Surrogate-model predictions

hexagonal lanthanum oxide (space group P-3m1, trigonal), boron–tellurium complex (BLa–TeO); ML-HSE06; Eb (isolated defects minus complex) for B_La[0] + Te_O[2+] → (B_La–Te_O)[2+]: 2.17 eV
gallium nitride, arsenic–cadmium complex (AsGa–CdGa); ML-HSE06; Eb (isolated defects minus complex) for As_Ga[0] + Cd_Ga[-] → (As_Ga–Cd_Ga)[-]: 0.25 eV
cubic diamond (carbon), zinc–lithium complex (Zn_C–Li_i); ML-estimated HSE06; Eb (isolated defects minus complex) for Zn_C[0] + Li_i[+] → (Zn_C–Li_i)[+]: 2.15 eV
alpha-quartz silica (space group P3_221, trigonal), gallium–niobium complex (GaSi–NbSi); estimated HSE06; Eb (isolated defects minus complex) for Ga_Si[-] + Nb_Si[0] → (Ga_Si–Nb_Si)[-]: 0.11 eV
cadmium telluride, chlorine–copper complex (Cl_Te–Cu_i); estimated HSE06; Eb (isolated defects minus complex) for neutral pair from neutral constituents: 0.14 eV
aluminum nitride, calcium–iron complex (CaAl–FeAl); ML-estimated HSE06; Eb (isolated defects minus complex) for p-type limit, EF = Ev: 0.03 eV
α-tin monoxide, phosphorus–tungsten complex (PO–WSn); surrogate HSE06; Eb (isolated defects minus complex) for P_O[-] + W_Sn[2+] → (P_O–W_Sn)[+]: 0.9 eV
baddeleyite-type hafnium oxide, iron–fluorine complex (Fe_Hf–F_i); estimated HSE06; Eb (isolated defects minus complex) for Fe_Hf[-] + F_i[-] → (Fe_Hf–F_i)[2-]: -0.05 eV